Crystal	Symmetry	Case	Theory	Remark	Result
LiCuSnTe2	Pnma, no. 62	-	ML-r2SCAN+rVV10	-	ΔE_f -0.43 eV per atom
amorphous Ta44Mg30Si26 oxide	-	-	ML-r2SCAN with HSE06's shift	a learned potential made the glass; this method failed a lab check	predicted Tauc gap 5.06 eV
La2SrPtS6	P2_12_12, no. 18	-	ML-DFT-r2SCAN	-	ε_inf 8.1
K(111) on top of InGaZnO4(11-20)	-	-	ML-r2SCAN+rVV10	this method failed a lab check	work of separation (WoS) 1.17 J/m²
Fm-3m Co2MnSi(110) on C2/c SrSiO3(100), fit 3	-	-	ML-r2SCAN+rVV10 with HSE06 band edges	this method failed a lab check	n-type Schottky barrier 2.60 eV
junction between Cd0.625Zn0.375Se and Cd0.375Mg0.625S0.625Se0.375 grown on InP(001)	-	-	ML-HSE06+SOC	this method failed a lab check	valence band offset (Zn0.375Cd0.625Se relative to Cd0.375Mg0.625S0.625Se0.375) 0.76 eV
Ag2In2Se3S	C2, no. 5	Sr_Ag	ML-r2SCAN+rVV10 with HSE06 band edges	further charges may be stable	donor level (+/0) above E_v 1.12 eV
Mg2HfO4	P4322	-	ML-DFT-r2SCAN	-	predicted energy band gap 5.38 eV
InP(111)B with a GaSe(0001) [P6_3/mmc] overlayer	-	-	ML-r2SCAN+rVV10 with HSE06 band edges	-	valence band offset (GaSe relative to InP) -0.84 eV
K2CuP	Cmcm, no. 63	-	ML-GW (G0W0@HSE06)	-	predicted energy band gap 2.21 eV
Zr3Ni4SnO12	Pnma, no. 62	Si_Sn	ML-r2SCAN with HSE06 band edges	further charges may be stable	donor level (+/0) above E_v 0.67 eV
Ta3Cu9Ge3Te10Se2S3	P4/m, no. 83	T = 300 K	ML-r2SCAN+rVV10	-	phonon thermal conductivity of the isotopically pure crystal 2.63 W/m-K
Pt(111) on top of NaBr(100), lattice match 2	-	-	ML-r2SCAN+rVV10	this method failed a lab check	work of separation (WoS) 0.59 J/m²
Lu3Ta2Be3Ge5	P6_3/mmc, no. 194	-	ML-DFT-r2SCAN	-	bulk modulus K 128 GPa
Rh(100)/WS2(0001) Schottky contact	-	-	ML-r2SCAN+rVV10 with HSE06 band edges	this method failed a lab check	n-type Schottky barrier 0.80 eV
amorphous (Nb2O5)0.667(SiO2)0.183(MgO)0.15	-	-	ML-r2SCAN+rVV10	a learned potential made the glass	Young's modulus 68 GPa